{"compound": "FeB4 on Si(111), with segregated Pt", "method": "ML-r2SCAN meta-GGA", "γ_int [J/m²]": 0.70}
{"compound": "Ba3 Li12 S1 Te11", "space_group": "P4/mmm", "method": "ML-r2SCAN meta-GGA", "elastic shear modulus [GPa]": 15.4}